Machine-learning estimates, not calculations

[ML-estimated DFT-HSE06] monoclinic ordered Hf0.5Zr0.5O2 (Pc), La_Hf–Zn_Zr, ordered alloy: E_bind for E_F = E_v + E_g/2 (positive if bound) = -0.02 eV
[ML-predicted DFT-HSE06] 3C-SiC (F-43m), Pt on Si's site next to interstitial vanadium (V, which isn't a vacancy): E_bind for (Pt_Si-vanadium_i) (q = +2) from Pt_Si (q = 0) + vanadium_i (q = +2) (positive if bound) = 1.82 eV